| Compound | Symmetry | Case | Functional | Result |
|---|---|---|---|---|
| scheelite CaWO4 | - | at 300 kelvin | ML-r²SCAN | lattice thermal conductivity without isotope scattering 2.97 W/m-K |
| Cs2CuSiS4 | Fddd | at 300 kelvin | ML-r²SCAN+rVV10 | lattice thermal conductivity without isotope scattering 0.83 W/m-K |
| SrLi2GeTe3 | P4/mmm | - | ML-r²SCAN+rVV10 | directionally averaged lattice thermal conductivity κ_l at 300 K for a monoisotopic composition (Peierls–Boltzmann equation, r2SCAN) 1.41 W/m-K |
| CuAlTe2 | I-42d | temperature: 300 | ML-r²SCAN | directionally averaged lattice thermal conductivity κ_l at 300 K for a monoisotopic composition (Peierls–Boltzmann equation, r2SCAN) 11.1 W/m-K |